Surrogate-model predictions

| crystal | symmetry | system | theory | result |
|---|---|---|---|---|
| beta-Ga2O3 | C2/m | interstitial Be next to interstitial Ga | ML-predicted HSE06 | binding energy (positive if they attract) (Be_i(0) + Ga_i(+1) → Be_i–Ga_i(+1)) 0.72 eV |
| wurtzite AlN | P63mc | In on Al's site next to Li on Al's site | ML-estimated HSE06 | binding energy (positive if they attract) (In_Al(0) + Li_Al(-1) → In_Al–Li_Al(-1)) 0.05 eV |
| 4H-silicon carbide | - | arsenic-for-silicon substitution complexed with a gold-for-carbon substitution | ML-predicted HSE06 | binding energy (positive if they attract) (Fermi level at the valence band's top) -0.05 eV |
| m-hafnia | - | beryllium-for-hafnium substitution complexed with a fluorine-for-oxygen substitution | surrogate HSE06 | binding energy (positive if they attract) (Be_Hf(-2) + F_O(+1) → Be_Hf–F_O(-1)) 1.17 eV |
| Si2N2O | Cmc21 | Te on N's site next to interstitial Be | surrogate HSE06 | binding energy (positive if they attract) (between neutral defects) 1.08 eV |
| 2H-molybdenum disulphide | - | lutetium-for-molybdenum substitution complexed with hydrogen at an interstitial site | ML-HSE06 | binding energy (positive if they attract) (Lu_Mo(-1) + H_i(+1) → Lu_Mo–H_i(0)) 0.72 eV |
| HZO (HfZrO$_{4}$) | Pc, #7 | aluminum-for-zirconium substitution complexed with iron at an interstitial site, an ordered alloy | estimated HSE06 | binding energy (positive if they attract) (between neutral defects) 3.49 eV |
| wurtzite gallium(III) nitride | - | zinc-for-gallium substitution complexed with cobalt at an interstitial site | surrogate HSE06 | binding energy (positive if they attract) (Zn_Ga(-1) + Co_i(+2) → Zn_Ga–Co_i(+1)) 1.41 eV |
| zirconium orthosilicate (ZrSiO$_{4}$) | I4$_{1}$/amd, #141 | lanthanum-for-zirconium substitution complexed with a sodium-for-zirconium substitution | surrogate HSE06 | binding energy (positive if they attract) (Fermi level at mid-gap) -0.79 eV |
| alpha-Al2O3 | R-3c | C on Al's site next to Li on Al's site | estimated HSE06 | binding energy (positive if they attract) (Fermi level at the valence band's top) 0.42 eV |
| diamond cubic Si | Fd-3m | vacancy of Si next to interstitial Cu | estimated HSE06 | binding energy (positive if they attract) (v_Si(-1) + Cu_i(+1) → v_Si–Cu_i(0)) 1.69 eV |
| m-zirconium dioxide | - | lanthanum-for-zirconium substitution complexed with chromium at an interstitial site | surrogate HSE06 | binding energy (positive if they attract) (La_Zr(-1) + Cr_i(+2) → La_Zr–Cr_i(+1)) 0.72 eV |
| beta-silicon nitride | - | tin-for-silicon substitution complexed with a tin-for-silicon substitution | ML-predicted HSE06 | binding energy (positive if they attract) (Sn_Si(-2) + Sn_Si(-2) → Sn_Si–Sn_Si(-4)) -1.24 eV |
| α-quartz silicon dioxide | - | carbon-for-silicon substitution complexed with lithium at an interstitial site | ML-predicted HSE06 | binding energy (positive if they attract) (C_Si(0) + Li_i(-1) → C_Si–Li_i(-1)) 2.17 eV |
| IGZO (InGaZnO$_{4}$) | P2/m, #10 | iodine-for-oxygen substitution complexed with a lithium-for-indium substitution, an ordered alloy | ML-estimated HSE06 | binding energy (positive if they attract) (I_O(+2) + Li_In(0) → I_O–Li_In(+2)) 3.05 eV |
| wurtzite zinc(II) oxide | - | germanium-for-zinc substitution complexed with a silicon-for-zinc substitution | surrogate HSE06 | binding energy (positive if they attract) (Ge_Zn(0) + Si_Zn(+2) → Ge_Zn–Si_Zn(+2)) 0.06 eV |
| A-lanthana | - | tantalum-for-lanthanum substitution complexed with interstitial oxygen | ML-estimated HSE06 | binding energy (positive if they attract) (Ta_La(-2) + O_i(-2) → Ta_La–O_i(-4)) 0.11 eV |